Machine-learning estimates, not calculations

Q: What does surrogate HSE06 give for substitutional Sb on the Si site next to a single Pd atom replacing Si in diamond cubic Si (remark: shallow levels aren't counted)?
A: The 0/-1 thermodynamic level (from VBM) is 1.01 eV.

Task: estimate the ML-HSE06 result for Hf occupying one Zr site as a nearest neighbour of an extra Ni atom between lattice sites in m-ZrO2 (remark: shallow levels aren't counted).
Answer: 0/-1 thermodynamic level (from VBM) 4.98 eV